Machine-learning estimates.

Q: What does ML-DFT-r2SCAN give for a-La₂O₃-TiO₂-HfO₂ (molar ratio 27.4:36.9:35.7) (remark: a learned potential made the glass)?
A: The static relative permittivity is 23.

Task: estimate the ML-r2SCAN with HSE06 band edges result for a nickel-for-strontium substitution in SrCuScSe₃ (P2₁/m) (remark: further charges may be stable).
Answer: trap level E_t − E_v (+/0) 0.0 eV